Task: estimate the ML-DFT (r2SCAN) result for BaCr7Ti6O24 (P1).
Answer: predicted volume deformation potential of the minimum direct band gap 0.81 eV

Task: estimate the ML-DFT (r2SCAN) result for Zn2SnZrAs4 (I-4).
Answer: predicted volume deformation potential of the minimum direct band gap -1.65 eV